LaSe on ZnTe(110) / ML-r²SCAN / interface energy E_int: -0.16 J m⁻²